formula & method & remark & work of separation [J/m²] \\
\hline
interface between Pt (111) and Ta-ended TaN (0001) (ε-TaN type) & ML-r2SCAN+rVV10 & this method failed a lab check & 6.32 \\